These calculated values have been blurred a little, so none is exact.

Entry for ReZr on top of amorphous SiO2 (remark: a learned potential made the glass): approximate r2SCAN unrelaxed work of separation = about 2.63 J/m2.
In this work, the complex binding energy (positive if bound) for neutral pair from neutral constituents for a vacancy–H defect pair (V_O–H_i) in α-tin(II) oxide (remark: the atom fills the vacancy) at the approximate HSE06 level is about 1.5 eV.
Approximate HSE06 puts the (4+/3+) thermodynamic transition level above the valence band edge for C replacing O (CO) in monoclinic zirconium(IV) oxide (remark: the host may rearrange around C_O(+4)) at about 2.31 eV.
Checked the approximate r²SCAN+rVV10 with HSE06 band edges conduction band discontinuity ΔEc (positive if higher in ZnS) for cubic ZnS(100) on an anosovite-type Ta3N5(110) substrate and got about 1.7 eV.
The approximate HSE06 result for the complex binding energy (positive if bound) for Fermi level at the conduction band minimum of a N–Sr defect pair (NO–SrZr) in m-zirconium(IV) oxide is -0.89 eV.
In the case of a vacancy on the P sublattice (VP) in zinc blende gallium monophosphide (F-43m, cubic) (remark: v_P can rearrange into a lower defect), the metastable (0/-) thermodynamic transition level above the valence band edge from approximate r2SCAN is 1.0 eV.
